Machine-learning estimates, not calculations

surrogate r²SCAN predicts that interstitial Ga (Ga_{i}) diffusion in wurtzite BeO [#186] (q = +3) has a migration barrier of 1.46 eV.
ML-predicted HSE gives the Mg-I pair (Mg_{B}–I_{N}) in c-BN a binding energy (positive if they attract) (I_N(+2) + Mg_B(-1) → I_N–Mg_B(+1)) of 2.1 eV.
ML-predicted HSE gives the Li-Ag pair (Li_{i}–Ag_{Hf}) in monoclinic HfO2 a binding energy (positive if they attract) (between neutral defects) of 5.46 eV.
surrogate HSE gives the Zn-Na pair (Zn_{Ga}–Na_{Ga}) in wurtzite GaN [#186] a binding energy (positive if they attract) (Na_Ga(+1) + Zn_Ga(0) → Na_Ga–Zn_Ga(+1)) of 1.07 eV.
ML-predicted HSE predicts that the Ge-Ag pair (Ge_{Al}–Ag_{Al}) in wurtzite AlN has a binding energy (positive if they attract) (Ag_Al(0) + Ge_Al(+1) → Ag_Al–Ge_Al(+1)) of 0.2 eV.
ML-HSE predicts that the F-vacancy pair (F_{i}–V_{Se}) in cubic ZnSe has a binding energy (positive if they attract) (between neutral defects) of 1.85 eV.
ML-predicted HSE gives the Li-K pair (Li_{i}–K_{i}) in alpha-quartz SiO2 a binding energy (positive if they attract) (K_i(+1) + Li_i(+1) → K_i–Li_i(+2)) of -1.02 eV.
ML-estimated HSE gives the Se-Ge pair (Se_{O}–Ge_{Al}) in corundum (Al2O3) a binding energy (positive if they attract) (between neutral defects) of 0.64 eV.
ML-predicted r²SCAN gives Te migration by the vacancy mechanism in InP [F-43m] (zinc-blende, on P's site, paired with a vacancy of P, charge +2) a migration barrier of 2.54 eV.
ML-HSE predicts that the I-Ca pair (I_{O}–Ca_{In}) in bixbyite In2O3 [#206] has a binding energy (positive if they attract) (Fermi level at the host's own trapped hole's level) of 1.33 eV.
ML-predicted HSE predicts that the Ti-C pair (Ti_{Ga}–C_{Sb}) in zinc blende GaSb [#216] has a binding energy (positive if they attract) (C_Sb(-1) + Ti_Ga(+1) → C_Sb–Ti_Ga(0)) of 0.27 eV.
ML-estimated r²SCAN gives interstitial Mo (Mo_{i}) diffusion in zinc blende ZnS [#216] (q = +1) a migration barrier of 1.01 eV.
estimated HSE gives the H-W pair (H_{i}–W_{Cu}) in cuprite (Cu2O) (remark: shallow levels aren't counted) a transition level above valence band (+1/0) of 0.65 eV.
estimated HSE gives Cl on O's site next to Si on Zn's site in wurtzite ZnO [P63mc] a binding energy (positive if they attract) (between neutral defects) of -1.72 eV.
ML-HSE predicts that the S-F pair (S_{O}–F_{O}) in rhombohedral perovskite LaAlO3 (remark: shallow levels aren't counted) has a transition level below conduction band (+7/+5) of 4.91 eV.
ML-HSE predicts that Ge on Ce's site next to a vacancy of O in ceria (CeO2) has a binding energy (positive if they attract) (Ge_Ce(-1) + v_O(0) → Ge_Ce–v_O(-1)) of 1.08 eV.
ML-predicted HSE predicts that the Li-B pair (Li_{La}–B_{La}) in hexagonal La2O3 [#164] (remark: shallow levels aren't counted) has a transition level above valence band (+1/0) of 0.92 eV.
estimated HSE predicts that diffusion of F-site As via F vacancies in orthorhombic YF3 [#62] (q = -1) has a migration barrier of 1.52 eV.
ML-predicted r²SCAN gives diffusion of Al-site Ni via Al vacancies in fcc Al [#225] a migration barrier of 0.93 eV.
ML-estimated HSE predicts that Al on W's site next to a vacancy of W in 2H-WS2 [P63/mmc] (remark: shallow levels aren't counted) has a transition level below conduction band (-1/-2) of 0.95 eV.
ML-estimated HSE gives the vacancy-I pair (V_{O}–I_{O}) in rutile GeO2 a binding energy (positive if they attract) (I_O(+1) + v_O(+2) → I_O–v_O(+3)) of 0.27 eV.
ML-estimated HSE predicts that Ni on Ge's site next to P on Ge's site in diamond-cubic Ge [Fd-3m] (remark: shallow levels aren't counted) has a transition level above valence band (+1/-1) of 0.13 eV.
ML-estimated HSE predicts that interstitial Na (Na_{i}) diffusion in rhombohedral YOF [#166] (q = +1) has a migration barrier of 1.9 eV.
surrogate r²SCAN predicts that interstitial As (As_{i}) diffusion in zinc blende GaP [#216] (q = +3) has a migration barrier of 1.55 eV.